# Values estimated by a neural network for possibly hypothetical materials (not first-principles results)

ML-r2SCAN+rVV10 run on Fe6Co2N (space group I4/mmm), (101) surface finished: surface energy σ = 2.6 J m-2
ML-hybrid DFT (HSE06) run on ScSrNaCl6(11-24) (space group P-31c), from the bulk band edges finished: ionization potential (IP) = 8.7 eV
ML-RPBE run on Ti3Au2Cu (space group P4/mmm), (100) surface finished: sulfur adsorption energy calculated with the RPBE functional = -3.0 eV
ML-r2SCAN with HSE06 band edges run on interface between Ni4B3 and 6H-SiC(0001) (remark: this method failed a lab check) finished: Schottky barrier height for electrons = 1.3 eV
ML-DFT (r2SCAN) run on Pd5AcSi (space group P4/mmm) finished: bulk elastic modulus = 131 GPa
ML-DFT (r2SCAN) run on Hf2ThTe4W7S8 (space group Pna2_1) finished: shear modulus = 54 GPa
ML-DFT (r2SCAN) run on Ti5Si5Se4P (space group P4/n) finished: bulk elastic modulus = 78 GPa
ML-hybrid DFT (HSE06) run on VPRh3O8 (space group Cmcm) finished: predicted energy band gap = 0.6 eV
ML-r2SCAN+rVV10 run on RbPb4As3S12 (space group P6_3) finished: formation energy per atom = -0.5 eV/atom
ML-r2SCAN+rVV10 with HSE06 band edges run on Bi2Mg2Sr (space group P-3m1), point defect v(Sr), in the growth that favours it most (remark: further charges may be stable) finished: defect formation enthalpy with the Fermi energy at midgap = 0.6 eV
ML-r2SCAN+rVV10 run on Pnma NiSi(111) on I4/mmm Cs2HgO2(001) (remark: this method failed a lab check) finished: work of separation = 0.5 J m-2
ML-r2SCAN+rVV10 run on Zn2LaSbN4 (space group I-42m) finished: predicted energy band gap = 1.1 eV
ML-DFT (r2SCAN) run on PdOsCaAs2 (space group P-6m2) finished: shear modulus = 37 GPa
ML-DFT (r2SCAN) run on HfMgN2 (space group R-3m) finished: conduction-band effective mass = 0.4 m0
ML-DFT (r2SCAN) run on Ag3In4CsO8 (space group R-3m) finished: m_h = 1.7 m0
ML-r2SCAN+rVV10 run on monolayer SnSe on Cu(111) finished: work of separation without relaxation = 1.1 J m-2
ML-DFT (r2SCAN) run on CaSr2RaSi2O8(10-10) (space group P-3m1), from the bulk band edges finished: ionization potential (IP) = 4.1 eV
ML-DFT (r2SCAN) run on PtLiIO6 (space group P-31c), at 300 K finished: phonon thermal conductivity of the isotopically pure crystal = 11 W m⁻¹ K⁻¹
ML-r2SCAN+rVV10 run on Ru(0001) bonded to TiN(110) (rock salt structure) (remark: this method failed a lab check) finished: work of separation = 4.0 J m-2
ML-DFT (r2SCAN) run on Rh (space group I-43m), dilute Pt solute finished: heat of solution with respect to the pure elemental solute = -0.1 eV
ML-DFT (r2SCAN) run on Cu13Li3 (space group Im-3m) finished: formation energy per atom = 0.0 eV/atom
ML-r2SCAN+rVV10 run on amorphous Ag28Si7As55Se10 (remark: a learned potential made the glass) finished: elastic modulus (E) = 43 GPa
ML-DFT (r2SCAN) run on Fe2ZnMgBa (space group Pn-3m) finished: formation energy per atom = 0.2 eV/atom
ML-DFT (r2SCAN) run on HfGeO4 (space group I4_1/a) finished: static ε_r = 16
ML-r2SCAN+rVV10 with HSE06 band edges run on SnS(100)/rhombohedral Al2O3(01-12) heterojunction, lattice match 2 finished: VBO (SnS relative to Al2O3) = 3.5 eV
ML-DFT (r2SCAN) run on CuTmEuS3 (space group Cmcm) finished: shear modulus = 38 GPa
ML-r2SCAN+rVV10 run on Cu3Au(111) bonded to BaO(110) (rock salt structure) (remark: this method failed a lab check) finished: work of separation = 1.1 J m-2
ML-r2SCAN+U, without spin-orbit coupling, over all directions run on Cu8Tl6MnCs2O10 (space group C2) finished: conduction-band effective mass = 0.8 m0
ML-r2SCAN+rVV10 run on amorphous Sn50Sb28As22 oxide (remark: a learned potential made the glass) finished: material density = 5.8 g cm⁻³
ML-r2SCAN with HSE06 band edges run on InAgO2 (space group R-3m), point defect H(i) (remark: further charges may be stable) finished: E(+/0) - E_VBM = 1.6 eV
ML-r2SCAN+rVV10 with HSE06 band edges run on YCu5(10-10)/LiF(100) (remark: this method failed a lab check) finished: Schottky barrier height for electrons = 4.6 eV
ML-DFT (r2SCAN) run on CeTl2Se3 (space group P2_1/m) finished: electronic part of the relative permittivity at the r²SCAN level = 10